Estimated by a model fitted to DFT

[surrogate r²SCAN] cubic AlAs (space group F-43m), interstitial Ta diffusion, zinc-blende, q=+3: migration barrier = 1.91 eV
[ML-estimated r²SCAN] hexagonal SiC (space group P63mc), interstitial Zr diffusion, 4H, q=+2: migration barrier = 2.52 eV
[ML-predicted HSE06] monoclinic Ga2O3 (space group C2/m), vacancy-mediated Te diffusion on the O sublattice, β-phase, q=0: migration barrier = 4.04 eV
[surrogate r²SCAN] ZrO2 (space group P21/c), Cd migration by the interstitial mechanism, monoclinic, charge +2: migration barrier = 2.3 eV
[estimated r²SCAN] ZnO (space group P63mc), As migration by the interstitial mechanism, wurtzite, charge +5: migration barrier = 2 eV
[estimated r²SCAN] hexagonal MoS2 (space group P63/mmc), interstitial Cl diffusion, bulk 2H, q=+1: migration barrier = 0.75 eV
[ML-HSE06] AlN (space group P63mc), As migration by the interstitial mechanism, wurtzite, charge +3: migration barrier = 1.6 eV
[ML-predicted HSE06] GaP (space group F-43m), Au migration by the interstitial mechanism, zinc-blende, charge +1: migration barrier = 0.5 eV
[ML-predicted r²SCAN] monoclinic HfO2 (space group P21/c), interstitial Co diffusion, monoclinic, q=+3: migration barrier = 3.73 eV
[estimated r²SCAN] cubic Ge (space group Fd-3m), interstitial Ni diffusion, diamond-cubic, q=+2: migration barrier = 0.43 eV
[surrogate r²SCAN] CaF2 (space group Fm-3m), Sb migration by the interstitial mechanism, fluorite-type, charge +1: migration barrier = 1.21 eV
[surrogate r²SCAN] cubic Al5Y3O12 (space group Ia-3d), interstitial W diffusion, garnet, q=0: migration barrier = 1.28 eV